Approximate values from a learned model for possibly hypothetical materials (not calculations).

According to ML-r2SCAN meta-GGA, YMg4Ag2 (Pmm2) has a formation enthalpy of -0.16 eV atom⁻¹.
At the ML-r2SCAN meta-GGA level, Sc6CoBi2PtAu (P-62m) shows a formation enthalpy of -0.76 eV atom⁻¹.